| formula | symmetry | method | result |
|---|---|---|---|
| Sr<sub>3</sub>Au<sub>2</sub>Al<sub>7</sub> | R-3m | ML-r2SCAN | Drude plasma frequency 4.70 eV |
| AuO | P4<sub>2</sub>/mmc | ML-r2SCAN | Drude plasma frequency 2.80 eV |
| ScPdAs | P-62m | ML-r2SCAN | Drude plasma frequency 1.23 eV |
| Li<sub>2</sub>AuZr | F-43m | ML-r²SCAN, from the Fermi surface | average unscreened plasma frequency 4.20 eV |
| La<sub>6</sub>Al<sub>4</sub>Zn<sub>5</sub>IrRh<sub>2</sub> | P6<sub>3</sub>/mmc | ML-r2SCAN | Drude plasma frequency 2.19 eV |
| Ti<sub>7</sub>NiTe<sub>8</sub>Se<sub>24</sub> | C2 | ML-r²SCAN+rVV10 | Drude plasma frequency 0.59 eV |
| PtAu<sub>4</sub>Zn<sub>5</sub> | P4/mmm | ML-r2SCAN | Drude plasma frequency 8.27 eV |
| MgPt<sub>4</sub>Zn<sub>2</sub>Sn | P4/mmm | ML-r2SCAN | Drude plasma frequency 6.93 eV |
| Fe<sub>4</sub>NiIr<sub>5</sub> | C2/m | ML-r2SCAN | Drude plasma frequency 3.32 eV |
| Ba2Au4In3V | P-4m2 | ML-r2SCAN | Drude plasma frequency 2.71 eV |
| Ca6Zn5In | Cmmm | ML-r2SCAN | Drude plasma frequency 4.94 eV |
| Zn<sub>3</sub>Cr<sub>2</sub>Ni<sub>3</sub>Pt<sub>5</sub>Rh<sub>3</sub> | Fmm2 | ML-r2SCAN | Drude plasma frequency 2.83 eV |
| SbNi<sub>2</sub>S<sub>4</sub> | Fd-3m | ML-r2SCAN | Drude plasma frequency 2.14 eV |
| Be2Zn3Ga | Fmmm | ML-r2SCAN | Drude plasma frequency 7.61 eV |
| La<sub>2</sub>Co<sub>2</sub>Zn | C2/c | ML-r2SCAN | Drude plasma frequency 1.78 eV |
| Sr3B2C3 | P2/m | ML-r2SCAN | Drude plasma frequency 1.63 eV |
| LaMn<sub>2</sub>GeSi | I4mm | ML-r2SCAN | Drude plasma frequency 1.88 eV |
| Zr<sub>3</sub>Fe<sub>8</sub>Ga | P3m1 | ML-r2SCAN | Drude plasma frequency 2.18 eV |
| La<sub>3</sub>Sc<sub>2</sub>Al<sub>14</sub>Ni<sub>7</sub> | I-4m2 | ML-r²SCAN, from the Fermi surface | average unscreened plasma frequency 2.63 eV |
| TiWFe<sub>6</sub> | P-6m2 | ML-r2SCAN | Drude plasma frequency 3.32 eV |
| ThCu<sub>5</sub> | P6/mmm | ML-r2SCAN | Drude plasma frequency 4.68 eV |
| Ti<sub>2</sub>NiZn | P4/mmm | ML-r2SCAN | Drude plasma frequency 3.95 eV |
| YIr<sub>2</sub>Zn<sub>10</sub> | Fmmm | ML-r2SCAN | Drude plasma frequency 4.35 eV |
| MgHfAuIn | P4mm | ML-r2SCAN | Drude plasma frequency 4.94 eV |
| WFeRuZn | F-43m | ML-r2SCAN | Drude plasma frequency 2.25 eV |
| KHg | Pm-3m | ML-r2SCAN | Drude plasma frequency 5.34 eV |
| ScZn<sub>2</sub>AgAu<sub>2</sub> | C2/m | ML-r2SCAN | Drude plasma frequency 5.02 eV |
| Sc<sub>6</sub>Ge<sub>2</sub>Te<sub>3</sub>Se | C2/m | ML-r2SCAN | Drude plasma frequency 3.19 eV |
| ordered Ta<sub>0.5</sub>Nb<sub>1.5</sub>Se | P6<sub>3</sub>/mmc | ML-r2SCAN | Drude plasma frequency 3.12 eV |
| Ca4GeSb | P4/mmm | ML-r2SCAN | Drude plasma frequency 2.58 eV |
| Ti2Mo4Si5 | Ibam | ML-r2SCAN | Drude plasma frequency 2.53 eV |
| Co3Ni5P4 | Pm | ML-r2SCAN | Drude plasma frequency 2.08 eV |